{"formula": "1L PbI2/Pb(100) interface", "xc": "ML-r2SCAN+rVV10", "unrelaxed separation energy per unit area [J m-2]": 0.2}
{"formula": "amorphous As14Ge18Te48Se20", "xc": "an ML model of a learned potential", "specific mass [g/cc]": 5.0}